Estimated by a model fitted to DFT

## AlAs (aluminum arsenide), lithium replacing aluminum paired with indium replacing aluminum
ML-predicted HSE06 results
binding energy of the complex (In_Al⁰ + Li_Al⁰ → (In_Al–Li_Al)⁰, positive = bound): 0.07 eV

## monoclinic hafnium dioxide, lutetium replacing hafnium paired with iron replacing hafnium
surrogate HSE06 results
binding energy of the complex (Fe_Hf⁺¹ + Lu_Hf⁺¹ → (Fe_Hf–Lu_Hf)⁺², positive = bound): 0.23 eV

## SiO2 (space group P3221), Mg migration by the interstitial mechanism, α-quartz, charge 0
surrogate HSE06 results
migration barrier: 0.67 eV

## β-silicon nitride, zirconium replacing silicon paired with carbon replacing silicon
surrogate HSE06 results
remark: shallow levels aren't counted
trap depth Ec − Et (0/-1): 2.23 eV

## anatase titania (space group I4_1/amd), diffusion of interstitial germanium, charge state +2
surrogate HSE06 results
migration barrier: 1.2 eV

## GaN (gallium(III) nitride), native nitrogen interstitial paired with a native gallium interstitial
surrogate HSE06 results
binding energy of the complex (Ga_i⁺² + N_i⁰ → (Ga_i–N_i)⁺², positive = bound): 2.69 eV

## ordered Hf0.5Zr0.5O2 (space group Pc), titanium replacing zirconium paired with nitrogen replacing oxygen, alloy in an ordered configuration
ML-HSE06 results
remark: shallow levels aren't counted
trap level Et − Ev (+5/+3): 1.21 eV

## Al2O3 (space group C2/m), As migration by the interstitial mechanism, θ-phase, charge +5
surrogate HSE06 results
migration barrier: 2.18 eV